Estimates, from a fitted model

# ML-estimated fundamental band gap [eV]; ML-estimated shear modulus [GPa]
strontium lutetium selenide (SrLu₂Se₄): 2.3 29.4
PSZn: 1.7 35.1
F₂: 6.1 3.52
Y0.995Sr0.005AsO4: 5.9 60
ordered Ba₀.₅Sr₀.₅O: 4.6 45.4
Cu1.93Ni0.07O [Pn-3m]: 2.3 10.6
Cs₂ZnGe₂.₉₈Ti₀.₀₂S₈: 3.1 11.7
Rb₁.₉₂Cs₀.₀₈TeCl₆: 2.5 7.5
Al2ZnIn2S7: 3.3 22.5
gallium aluminum phosphide (Ga₀.₉₆Al₀.₀₄P): 2.3 54
rubidium rhenium sulfide (RbReS₄): 1.9 7.7
Cs2Se [Fm-3m]: 3.1 5.5
Ca₀.₃MnO₃Tb₀.₇: 1.5 83
Cu₃LiS₄Si: 3.0 30.1
sodium dysprosium titanium oxide (Na₂Dy₂Ti₃O₁₀): 3.4 79
Ca3Si2O5F4: 8.0 46.5
Tl₀.₄Cs₃.₆Bi₂CdBr₁₂: 2.5 7.9
gadolinium yttrium oxide (Gd₁.₅Y₀.₅O₃): 5.4 61
AlH₆Cl₀.₂Br₀.₈O₄: 6.3 14.3
indium gallium nitride (In₀.₆₈Ga₀.₃₂N): 1.4 71
Bi1.007N0.97O0.05P0.053Sr3 [Pm-3m]: 0.9 38.3
N₃O₉Sr₃Yb: 3.1 22.6
Ga0.14Si1.86Ru: 0.65 110
Li0.5Co0.75Fe0.25O2: 1.1 64
aluminum gallium telluride (Al₀.₉₄Ga₀.₀₆Te): 2.0 16.2
cerium gadolinium nitride (Ce₀.₁Gd₀.₉N) [Fm3̄m]: 1.2 96
Li₂.₅As₀.₃₉Se₀.₆₁: 2.6 30.5
CaSnO₂.₉₄S₀.₀₆: 4.3 85
Zr0.08Ti0.92O2 [I41/amd]: 3.2 67
CdMg₂P₆Si₃: 2.2 37.0
GeLaLiSe₄: 2.2 18.5
Sr₂NdTa₀.₂Nb₀.₈O₆: 3.9 63